# Output of a DFT surrogate for known or invented materials

According to ML-r²SCAN, TlBrF4 (I4/mcm, tetragonal) has a static dielectric constant of 13.3.